Machine-learning estimates for known or invented materials

Ba3Ti3GeN3 (space group Cm) | ML-r2SCAN | resistivity ρ at 300 K: 76 μΩ cm
intermetallic Y₄ScCrAg₇(010) slab (space group Immm, #71) | ML-r2SCAN | work function Φ: 3.58 eV
rubidium selenide (111) with a scandium monogermanide (111) overlayer, fit 2 | ML-r2SCAN+rVV10 (remark: this method failed a lab check) | work of separation: 0.34 J/m²
TmCo6Ge6 (space group P6/mmm) | ML-r2SCAN, quasi-harmonic to first order | r2SCAN-calculated average linear thermal expansivity at T = 300 K: 11.1 ppm/°C
zirconia with a Pt₃Sb overlayer | ML-r2SCAN (remark: a learned potential made the glass) | work of separation W_sep without relaxation: 0.61 J/m²
BeCuAs (beryllium copper arsenide) (space group F4̄3m, #216) | ML-r2SCAN+rVV10 | K_0: 118 GPa
amorphous As63Sb10Te27 | ML-r2SCAN+rVV10 (remark: a learned potential made the glass) | ΔE_form: 0.12 eV per atom
orthorhombic calcium stannate (001)/CdZnTe₂ (112) [zincblende (110)] | ML-r2SCAN+rVV10 with HSE06 band edges | barrier height for holes going from the film to the substrate: -2.82 eV